Predictions of a model fitted to DFT for materials that may not exist (not calculations).

We ran ML-HSE06 hybrid DFT on the Sr3Mg9N8 (0 1 0) surface (Pmmn) (from the bulk band edges) and found that its valence band maximum below the vacuum level is 3.4 eV. When the wolframite-type InTaO4(010)/Cu3Au(111) interface is calculated with ML-r2SCAN+rVV10 with HSE06 band edges, the Schottky barrier to the conduction band is 2.1 eV. When a-Al–As–Se (29 at.% Al, 11 at.% As and 60 at.% Se) is calculated with ML-r2SCAN meta-GGA (remark: a learned potential made the glass), the static relative permittivity is 10. We ran ML-r2SCAN+rVV10 on the RbAuS (1 1 2) surface (Cmcm) and found that its γ_surf is 0.4 J m⁻². We ran ML-RPBE on the Sc3O2Te2 (1 0 1) surface (P4/mbm) and found that its N adsorption energy (RPBE) is -0.4 eV. When BaGe2W2O9 (P1) (for T = 300 K) is calculated with ML-r2SCAN meta-GGA, the lattice thermal conductivity κl in the absence of isotopic disorder is 2.0 W/(m·K). When the NaSrP (10-10) surface (P6_3/mmc) (from the bulk band edges) is calculated with ML-HSE06 hybrid DFT, the valence band maximum below the vacuum level is 2.7 eV. When Mg2NbGaSi (R3m) is calculated with ML-r2SCAN meta-GGA, the estimated band gap is 0.0 eV. We ran ML-r2SCAN meta-GGA on largely disordered Al3Ti on amorphous HfO2 (remark: a learned potential made the glass) and found that its unrelaxed W_sep is 2.3 J m⁻². We ran ML-r2SCAN+rVV10 on the CuAl2-type Ni2B(101)/Ta(110) interface (remark: this method failed a lab check) and found that its W_sep is 5.2 J m⁻². We ran ML-r2SCAN+rVV10 on the 3C-Ag(110)/hexagonal MoTe2(0001) interface (remark: this method failed a lab check) and found that its W_sep is 0.8 J m⁻². When the (130) surface of Hf3Fe7 (Cmmm) is calculated with ML-r2SCAN meta-GGA, the γ_surf is 2.5 J m⁻².